Estimates from a network trained on simulations for materials that may not exist

ML-HSE06 gives SrAlF5 [C2/c] an optical dielectric constant of 1.92.
ML-r²SCAN gives amorphous Ga55Cu23Sn22 oxide (remark: a learned potential made the glass) a static dielectric constant ε_0 of 12.9.
ML-r²SCAN gives the (120) surface of CeHf7O16 [P1] an ionization potential of 6.55 eV.
ML-r²SCAN predicts that LaPO4 [I4_1/a] (at T = 300 K) has a κ_L (isotopically pure) of 6.2 W/m·K.
an ML model of the study of a defect (r2SCAN, against HSE06's band edges) predicts that H_i in Ga2O3 [C2/m] (remark: further charges may be stable) has an E_f(defect) at E_F = (E_V + E_C)/2 for the most favorable chemical potentials of -0.04 eV.
ML-r2SCAN+rVV10 with HSE06 band edges predicts that a LaTe(100)/cubic CdSe(100) Schottky contact (remark: this method failed a lab check) has a barrier height Φ_Bn of -0.40 eV.
ML-r2SCAN+rVV10 gives amorphous Ge0.57Te0.43 (remark: a learned potential made the glass) a mass density ρ_m of 5.48 g/cm^3.
ML-DD-RSH-CAM with spin-orbit coupling gives BaRuV2O8 [P-1] a predicted band gap of 3.03 eV.
an ML model of the study of a defect (r2SCAN, against HSE06's band edges) predicts that H_i in MgHfN2 [I4_1/amd] (remark: further charges may be stable) has an E_f(defect) at E_F = (E_V + E_C)/2 for the most favorable chemical potentials of 0.94 eV.
an ML model of a dielectric-dependent hybrid+SOC gives BaZrO3/Sr0.5Ba0.5HfO3 on SrTiO3(001) (remark: this method failed a lab check) an E_c(second layer) - E_c(first layer) of 0.70 eV.
ML-RPBE gives the (101) face of Ca3Be3Si3Bi3P7 [P-4] a RPBE ΔE_ads(*C) of 3.27 eV.
ML-r²SCAN predicts that TmSc3O6 [R3] has a total (electronic + ionic) dielectric constant of 17.6.